HfNi2Si2/InAlP2(110) interface by ML-r²SCAN => interfacial energy γ 1.03 J/m²
YPd3 on α-Ga2O3(11-20) by ML-r²SCAN => interfacial energy γ -1.03 J/m²
Y3Ge5/6H-SiC(000-1) interface by ML-r²SCAN => interfacial energy γ 1.56 J/m²
LaIr2 on diamond(110) by ML-r²SCAN => interfacial energy γ 4.44 J/m²
Zr3Ga2/GaP(001) interface by ML-r²SCAN => interfacial energy γ -0.32 J/m²
HfOs/InGaAs2(110) interface by ML-r²SCAN => interfacial energy γ 0.83 J/m²
Hf2Si/AlGaN2(0001) interface by ML-r²SCAN => interfacial energy γ -0.63 J/m²
PdAs2/InGaP2(110) interface by ML-r²SCAN => interfacial energy γ 0.80 J/m²
Ir2Si/CdZnTe2(001) interface by ML-r²SCAN => interfacial energy γ 1.19 J/m²
MgIr2/Si(001) interface, with Sc segregated at the interface by ML-r²SCAN => interfacial energy γ -0.87 J/m²
V2Ga5/SiGe(001) interface by ML-r²SCAN => interfacial energy γ 1.06 J/m²
Ta2Co on H-terminated diamond(111) by ML-r²SCAN => interfacial energy γ 1.74 J/m²